Estimates, from a fitted model

ML-estimated band gap [electron volts]
Rb1.95K0.05ZnBr4: 5.2
PrCo4CuO8: 0.79
NaDy0.05Er0.95S2: 3.9
tetragonal Bi0.05Y0.95CuOSe [P4/nmm]: 2.4
Ba2ScInO5: 3.8
K7NbGaP5: 1.5
Zn2Se4Si: 3.0
tetragonal Ba2NiNa2(SeO)2 [I4/mmm]: 1.5
KP2H5O8: 7.5
K0.1Cs0.9NaO: 2.9
Rb5.4K0.6Mn2O5: 2.3
RhAlO3: 2.4
Cu1.6Zn1.25Sn0.882Ba0.098Se4: 1.2
Y0.8La0.2HSO5: 7.1
Na2NbAgSe4: 2.1
Mg7GeSe5Tl: 2.0
Cu2TeSe3: 0.73
AlAs3N3Cl9 [Pmn21]: 3.8
LaV2BiO8: 2.6
CsGaHgSe5Zn2: 2.1
Cd0.82Zn0.18Te: 1.6
Ba2La4H2O9: 4.8
Ga0.9Hg0.1As0.94Te0.06: 1.0
Ca4Nb2TlFe3O15: 1.9
PPtO: 1.4
Ca9CuBi6Te3O28: 2.4
Mg3MnCrO7: 1.9
Al2Ag2P2O9: 4.5
LaMg1.84Ca0.16H7Pd: 1.2
LaFeAsSe: 0.27
Lu0.2Sc0.8FeO3: 2.0
Mn2GeO3.97N0.03: 3.7